osmium(0001)/tungsten trioxide (010) interface by ML-r2SCAN+rVV10 with HSE06 band edges -> electron Schottky barrier 0.02 eV
monolayer MoTe2 on Ag(111) by ML-r2SCAN+rVV10 with HSE06 band edges (remark: this method failed a lab check) -> electron Schottky barrier 0.42 eV
cubic CoGa(111) deposited on rhombohedral RbDyS2(0001) by ML-r2SCAN+rVV10 with HSE06 band edges (remark: this method failed a lab check; 4f levels left out) -> electron Schottky barrier 2.95 eV
In0.5625Al0.1875Ga0.25P/Al0.25Ga0.75As on GaAs(001) by ML-HSE06 + spin-orbit coupling (remark: this method failed a lab check) -> barrier height for electrons going from In0.5625Al0.1875Ga0.25P to Al0.25Ga0.75As -0.05 eV
a-Sc28Ge29As26Se17 by ML-r2SCAN+rVV10 (remark: a learned potential made the glass) -> Young's modulus 61 GPa
LiSmP4O12 (C2/c, no. 15) by ML-DFT (r2SCAN) (remark: without LO-TO splitting) -> maximum zone-center phonon frequency (no LO-TO splitting) 1330 cm^-1
Al2Zn10Se10S3 (P1, no. 1), (101) surface by ML-DFT (r2SCAN) -> ionization potential 6.13 eV
Sc3Ta4GaO16 (P1, no. 1) by an ML model of an optimally tuned hybrid with spin-orbit coupling -> estimated VBM–CBM gap 5.68 eV
W3Zn (Fm-3m, no. 225), (211) surface by ML-DFT (r2SCAN) -> work function φ 4.39 eV
ZrZn16Co4PdRu4 (Cm), (110) surface by ML-RPBE -> RPBE adsorption energy of N -0.04 eV
RhAl2F9 (C2/m, no. 12) by ML-hybrid DFT (HSE06) -> high-frequency dielectric constant 2.20
MgIrIn5 (P4/mmm, no. 123), (001) surface by an ML model of the study of adsorption in HSE06 (starting from r2SCAN's structures) -> ΔE_ads(CH3) at the HSE06 level 0.93 eV